ML estimates for real and hypothetical materials.

## Ag1 Ga1 In2 Mg4 in Cm
ML-r²SCAN results
imaginary part of the dielectric constant due to interband transitions at 5 eV: 1.69

## Ga4 Pt1 Sr1 in Cmcm
ML-r²SCAN results
R(450 nm): 62.2 %

## Bi1 Cl4 Li1 in Pbcn
ML-r²SCAN and r²SCAN+rVV10 results
refraction index: 1.95

## Ag1 Ca1 Mg2(110) in Cmcm
ML-r²SCAN results
directionally averaged tensile surface stress: 0.40 N/m